# Approximate values from a learned model for materials that may not exist (not simulated directly)

ML-DFT (r2SCAN) run on orthorhombic NaSCN (sodium sulfocyanate) [Pnma, #62] finished: mh* = 2.29 m₀
ML-r2SCAN+rVV10 run on monoclinic Cl5LiRb2Sr [P21/m, #11] finished: mh* = 4.5 m₀
ML-r2SCAN+rVV10 run on triclinic GaMg6S11Sb3Se [P-1, #2] finished: mh* = 1.07 m₀
ML-r2SCAN+rVV10 run on rhombohedral ordered Zn0.25Cd0.5Hg0.25S [R3m, #160] finished: mh* = 0.87 m₀